At the ML-r2SCAN level, OsCa3LiSe6 (space group R-3c, No. 167) (at a temperature of 300 K) shows an isotopically pure lattice thermal conductivity of 1.12 W/(m K).

According to ML-r2SCAN+rVV10, FrKYHoTe6 (space group Pca21) (at 300 K) has an isotopically pure lattice thermal conductivity of 0.64 W/(m K).

According to ML-r2SCAN, Be2S2F2 (space group C2/m, No. 12) (at a temperature of 300 K) has an isotopically pure lattice thermal conductivity of 14.5 W/(m K).

According to ML-r2SCAN, V4Ra3O13 (space group C2, No. 5) (temperature: 300) has a mean lattice thermal conductivity with one isotope of each element at 300 K by the Boltzmann equation in r2SCAN of 0.63 W/(m K).

According to ML-r2SCAN, CoF3 (space group R-3c) (at 300 K) has an isotopically pure lattice thermal conductivity of 15.0 W/(m K).

According to ML-r2SCAN, AgVAsPO7 (space group C2/c, No. 15) (at a temperature of 300 K) has an isotopically pure lattice thermal conductivity of 1.54 W/(m K).

At the ML-r2SCAN level, GaYN2 (space group Pmmn, No. 59) (at a temperature of 300 K) shows an isotopically pure lattice thermal conductivity of 8.5 W/(m K).

According to ML-r2SCAN, Na2Li2U2Al2S9 (space group P21/m) (temperature: 300) has a mean lattice thermal conductivity with one isotope of each element at 300 K by the Boltzmann equation in r2SCAN of 1.40 W/(m K).

At the ML-r2SCAN+rVV10 level, HgMg3Te4 (space group P-43m, No. 215) shows a mean lattice thermal conductivity with one isotope of each element at 300 K by the Boltzmann equation in r2SCAN of 2.28 W/(m K).

According to ML-r2SCAN+rVV10, ZnMg2AsN (space group P21/m, No. 11) has a mean lattice thermal conductivity with one isotope of each element at 300 K by the Boltzmann equation in r2SCAN of 3.7 W/(m K).

At the ML-r2SCAN level, Nd3Si2O8I (space group C2/c, No. 15) (at a temperature of 300 K) shows an isotopically pure lattice thermal conductivity of 1.58 W/(m K).

According to ML-r2SCAN+rVV10, InMg2AgS4 (space group Cmmm, No. 65) (at a temperature of 300 K) has an isotopically pure lattice thermal conductivity of 2.35 W/(m K).

At the ML-r2SCAN level, Bi4NiS7 (space group C2/m) shows a mean lattice thermal conductivity with one isotope of each element at 300 K by the Boltzmann equation in r2SCAN of 1.19 W/(m K).

According to ML-r2SCAN, Bi6Mg3As4S16 (space group Pnma, No. 62) (at a temperature of 300 K) has an isotopically pure lattice thermal conductivity of 0.85 W/(m K).

At the ML-r2SCAN level, orthorhombic SnMgN2 (temperature: 300) shows a mean lattice thermal conductivity with one isotope of each element at 300 K by the Boltzmann equation in r2SCAN of 52 W/(m K).

According to ML-r2SCAN, KAlSb28P4 (space group F-43m) (temperature: 300) has a mean lattice thermal conductivity with one isotope of each element at 300 K by the Boltzmann equation in r2SCAN of 0.60 W/(m K).

According to ML-r2SCAN+rVV10, Ca16GeSe16S2 (space group P-1, No. 2) has a mean lattice thermal conductivity with one isotope of each element at 300 K by the Boltzmann equation in r2SCAN of 3.6 W/(m K).

At the ML-r2SCAN+rVV10 level, ZnMgTe2 (space group R3m, No. 160) (at a temperature of 300 K) shows an isotopically pure lattice thermal conductivity of 11.9 W/(m K).

At the ML-r2SCAN level, Nb2CaBaO7 (space group P21/c, No. 14) (at a temperature of 300 K) shows an isotopically pure lattice thermal conductivity of 2.07 W/(m K).

According to ML-r2SCAN, TiCa4N4 (space group P-1, No. 2) has a mean lattice thermal conductivity with one isotope of each element at 300 K by the Boltzmann equation in r2SCAN of 5.2 W/(m K).

At the ML-r2SCAN level, ReTi2O6 (space group P21/c, No. 14) shows a mean lattice thermal conductivity with one isotope of each element at 300 K by the Boltzmann equation in r2SCAN of 9.1 W/(m K).

At the ML-r2SCAN level, Sr6HoScAl6O18 (space group R-3, No. 148) (at a temperature of 300 K) shows an isotopically pure lattice thermal conductivity of 1.73 W/(m K).

At the ML-r2SCAN level, CaHf4(AsO4)6 (space group R-3) (at 300 K) shows an isotopically pure lattice thermal conductivity of 1.05 W/(m K).

According to ML-r2SCAN+rVV10, Sr2BaAs2 (space group P-3m1, No. 164) has a mean lattice thermal conductivity with one isotope of each element at 300 K by the Boltzmann equation in r2SCAN of 2.02 W/(m K).

According to ML-r2SCAN+rVV10, Bi3LaCa3 (space group P213, No. 198) (at a temperature of 300 K) has an isotopically pure lattice thermal conductivity of 1.37 W/(m K).

According to ML-r2SCAN+rVV10, Sn2PdTl2Rb2Se9 (space group P21/m, No. 11) (temperature: 300) has a mean lattice thermal conductivity with one isotope of each element at 300 K by the Boltzmann equation in r2SCAN of 0.37 W/(m K).

At the ML-r2SCAN level, Nb2CaN4 (space group Ama2, No. 40) shows a mean lattice thermal conductivity with one isotope of each element at 300 K by the Boltzmann equation in r2SCAN of 7.7 W/(m K).

According to ML-r2SCAN, CuMgSiTe3 (space group Pc, No. 7) has a mean lattice thermal conductivity with one isotope of each element at 300 K by the Boltzmann equation in r2SCAN of 2.56 W/(m K).

According to ML-r2SCAN, Ga2Ca3Ba3N6 (space group P1, No. 1) (at a temperature of 300 K) has an isotopically pure lattice thermal conductivity of 1.88 W/(m K).

At the ML-r2SCAN level, Zn2SSe (space group P-4m2, No. 115) (at a temperature of 300 K) shows an isotopically pure lattice thermal conductivity of 21.2 W/(m K).

According to ML-r2SCAN, Hf7MoO16 (space group P1, No. 1) has a mean lattice thermal conductivity with one isotope of each element at 300 K by the Boltzmann equation in r2SCAN of 9.9 W/(m K).

At the ML-r2SCAN level, IrPtSrO6 (space group P312, No. 149) (at a temperature of 300 K) shows an isotopically pure lattice thermal conductivity of 7.9 W/(m K).